| Formula | Space group | Case | Functional | Remark | Result |
|---|---|---|---|---|---|
| C24H42Br2O2S2Si2 | #2 | - | ML-r2SCAN+rVV10 shifted to the HSE06 gap | - | efficiency of an ideal solar cell 0.5 μm thick by direct absorption 0.0 % |
| Al1 Ir1 Mn1 Ru1 | #216 | - | ML-DFT-r2SCAN | - | mean sound speed 3.80 km/s |
| Cu2 Fe1 Ge2 Sr1 | #164 | - | ML-DFT-r2SCAN | - | cohesive energy 3.93 eV/atom |
| Ag1 K2 Nb1 S4 | #70 | - | ML-r2SCAN+rVV10 shifted to the HSE06 gap | - | direct absorption at 589 nm 0.0 per μm |
| Ge2 K1 N3 | #36 | - | ML-DFT-r2SCAN | - | elastic constant (C11) 249 GPa |
| Mg3Mo | P4/nmm | - | ML-DFT-r2SCAN | - | cohesive energy 2.60 eV/atom |
| Mg2 O6 Te1 Zn1 | #1 | - | ML-r2SCAN+U and HSE06 | - | largest thickness coupling k2 8.31 % |
| As2 Mg1 Sn1 | #122 | - | ML-DFT-r2SCAN | - | strongest infrared line's intensity 349 km/mol |
| germanium ditelluride | #137 | evaluated at temperature T = 300 K | ML-r2SCAN+rVV10 | - | median lifetime (heat carriers) 13.6 ps |
| Fe4 Ge1 Mn4 Si3 | #6 | - | ML-DFT-r2SCAN | - | net magnetic moment 1.608 μB per atom |
| Pb(001) on TiAl-ended Ti3AlC(111) (antiperovskite structure) | - | - | ML-r2SCAN+rVV10 | this method failed a lab check | contact angle 0 degrees |
| Pd6 Sc1 Zn5 | #65 | - | ML-DFT-r2SCAN | - | lowest plasma frequency 3.65 eV |
| Au4 Ge1 La2 Pb1 | #164 | - | ML-DFT-r2SCAN | - | lowest plasmon 11.8 eV |
| Ir3Ru3Se4S8 | P21/m | - | ML-DFT-r2SCAN | - | density 7.88 g/cm³ |
| Ir1 Ru3 Te8 | #148 | - | ML-DFT-r2SCAN | - | reflectance (dip in reflectance) 44.5 % |
| Mg3 S2 Sr1 | #71 | - | ML-DFT-r2SCAN | - | lowest plasmon 7.9 eV |
| Cu3CdSi4O12 | Im-3 | at 300 K | ML-DFT-r2SCAN | - | lattice thermal conductivity 8.8 W/(m K) |
| Mg3 O14 Si5 Zn1 | #150 | - | ML-DFT-r2SCAN | - | size of hydrostatic d 0.07 pC/N |
| F6 Hg2 Mn1 | #14 | - | ML-r2SCAN+U shifted to the HSE06 gap | - | birefringence at long wavelengths 0.123 |
| Cu2 Ga2 Mg1 Sc1 | #164 | - | ML-DFT-r2SCAN | - | width of hyperbolic range 0.000 eV |
| Hf1 O5 Y2 | #15 | - | ML-DFT-r2SCAN | - | predicted gap slope with log volume -2.19 eV |
| Cr2 Hg4 Mg1 | #15 | - | ML-DFT-r2SCAN | - | density 10.9 g/cm³ |
| Ga6 Se10 Sn1 | #5 | - | ML-r2SCAN+rVV10 | - | cohesive energy with spin-orbit coupling 3.41 eV/atom |
| N-terminated ditantalum nitride (0001)–nickel (111) interface | - | - | ML-r2SCAN+rVV10 | - | spacing 1.42 Å |